Approximate values from a learned model for possibly hypothetical materials

ML-r²SCAN+rVV10 run on MgSb₂S₄ (C2/m, No. 12) finished: predicted gap slope with log volume = 2.8 eV
ML-DFT-r2SCAN run on Li₂BaSiO₄ (P2₁/c, No. 14) finished: transverse sound speed = 3.2 km/s